- Rh8PtNi8Fe (space group Pmc21, #26): ML-r²SCAN compression modulus 230 GPa
- amorphous Nb0.48Si0.37Ge0.15Ox: ML-r²SCAN (remark: a learned potential made the glass) static relative permittivity ε_r 10
- B2Zr3N6 (space group R-3c, #167), (0001) facet: ML-r²SCAN VBM depth below vacuum 6.3 eV
- Rh (space group Fm-3m), dilute Si solute: ML-r²SCAN solution energy E_sol (elemental solute reference) -1.6 eV
- lithium iodide (110) (Fm-3m)/Ba4Ta2O9(10-10) (P63/m) heterostructure: ML-r2SCAN+rVV10 with HSE06 band edges valence band lineup (film measured from the substrate) 0.4 eV
- Ti4InN3 (space group P63/mmc, #194): ML-r²SCAN direction-averaged coefficient of linear thermal expansion (CLTE) at 300 K 8 ppm/K
- AuMo3C2 (space group P63/mmc, #194), (0001) facet: ML-r²SCAN energy of hydrogen adsorption with the regularized-restored SCAN (r²SCAN) functional -0.4 eV
- a-SiO2/a-HfO2 interface with Al–Gd oxide interlayer (cation ratio 75:25): ML-r²SCAN (remark: a learned potential made the glass; this method failed a lab check; the HfO2 is largely crystalline) Vth change -0.05 V
- Be12SiB6 (space group P1, #1): ML-r²SCAN G 160 GPa
- W2CrO6 (space group P42/mnm, #136), (201) facet: ML-r²SCAN WF 4.6 eV
- erbium arsenide/O-terminated diamond(110): ML-r2SCAN with HSE06 band edges (remark: this method failed a lab check; 4f levels left out) n-SBH 3.4 eV
- Cu3Au(111)/sodium chloride (001): ML-r2SCAN+rVV10 (remark: this method failed a lab check) ideal work of separation 0.4 J m-2
- MoTaB2 (space group Cm, #8), (10-1) facet: ML-r²SCAN specific surface energy 3.2 J m-2
- PbRb2O3 (space group P63/mcm, #193): ML-r²SCAN estimated band gap 1.7 eV
- RbMgTl2Sn2S9 (space group P212121): ML-r2SCAN+rVV10 (remark: without LO-TO splitting) highest Γ-point phonon frequency 416 1/cm
- Ca2Ge7O16 (space group P-4b2, #117), Ca vacancy diffusion, ion charge: 2, path: the easiest: ML-HSE06 on a learned potential's paths migration energy barrier 1.3 eV
- W–Ta–Y glass (48 at.% W, 42 at.% Ta and 10 at.% Y): ML-r²SCAN (remark: a learned potential made the glass; the modulus is about 15% above a fully relaxed glass's) Young's modulus 136 GPa
- ordered In0.25Ga0.75N (space group Cm, #8), Al at an interstitial site: ML-DD-RSH-CAM (remark: further charges may be stable) transition level ε(+/0) measured from the VBM 2.4 eV
- Pt3Sn(111)/niobium pentoxide (100): ML-r2SCAN+rVV10 with HSE06 band edges n-SBH 0.6 eV
- Co3ScPr2 (space group Pm-3m, #221), (110) facet: an ML model of the study of adsorption in HSE06+D4 (starting from r2SCAN's structures) HSE06-D4 E_ad of F -2.5 eV
- Fr2SeBr6 (space group Fm-3m, #225): ML-r2SCAN+rVV10 effective mass of a hole (m*_h) 2.1 m_0
- CrPd (space group Pm-3m): ML-r²SCAN (remark: without LO-TO splitting) highest Γ-point phonon frequency 202 1/cm
- NaAlC (space group Pnma), (011) surface: ML-r²SCAN VBM depth below vacuum 2.4 eV
- BaSrPd2Zn2 (space group P-3m1): ML-r²SCAN E_f -0.6 eV/atom
- iridium(111) contact to single-layer hafnium diselenide: ML-r2SCAN+rVV10 with HSE06 band edges (remark: this method failed a lab check) n-SBH 0.4 eV
- NF7C (space group R3m, #160), (10-11) facet: ML-r2SCAN+rVV10 specific surface energy 0.1 J m-2
- Ir3Sr2O10 (space group C2/m, #12): ML-HSE06 estimated band gap 0.2 eV
- Mo on 6H-SiC(000-1): ML-r²SCAN interfacial energy 1.8 J m-2
- cadmium silicon phosphide (space group I-42d, #122): ML-HSEsol static k value 11
- amorphous Si50Ta35Sc15 oxide: ML-r²SCAN (remark: a learned potential made the glass) estimated band gap (tail states included) 4.0 eV
- Y2W2O7 (space group Imma): ML-r²SCAN electronic contribution to the dielectric constant 6.5
- bilayer Nb3RhSe8: ML-r2SCAN+rVV10 (remark: this method failed a lab check) W_sep 0.36 J m-2